Estimates for ideal, clean interfaces

{"formula": "Cmcm ScGe2(010) on Fm-3m ZrB12(111)", "xc": "estimated r²SCAN+rVV10", "work of separation [J/m²]": 3.7}